At the ML-r2SCAN+rVV10 level, amorphous In85Al8Nb7 oxide (remark: a learned potential made the glass) shows a formation energy per atom of -2.00 eV per atom.

According to ML-r2SCAN with hybrid band edges, amorphous InNbO4 on SiGe (remark: a learned potential made the glass; this method failed a lab check) has an electron barrier height of 0.31 eV.

According to ML-r²SCAN, a dilute Hf solute in Pt (Fm-3m) has a dissolution energy from the elemental solute of -4.50 eV.

According to ML-r²SCAN, Ca3MgAu3 (Cmcm) has a bulk modulus B of 52 GPa.

At the ML-HSE06 level, I incorporated on the Se sublattice (ISe) in kesterite Ag$_2$ZnSiSe$_4$ (remark: further charges may be stable) shows a (+1/0) CTL above the VBM of 1.87 eV.

At the ML-r²SCAN level, a (0001)-oriented Fe$_3$InSnS$_2$ surface (R$\bar{3}$m) shows an E$_{ads}$ of CO (r2SCAN) of -1.26 eV.

According to ML-r²SCAN, CoPW$_4$Se$_2$S$_7$ (Cm) (at 300 K) has a κ$_L$ (isotopically pure) of 36 W/m-K.

At the ML-r²SCAN level, amorphous Si66Al25Y9 oxide (remark: a learned potential made the glass) shows a formation energy per atom of -3.03 eV per atom.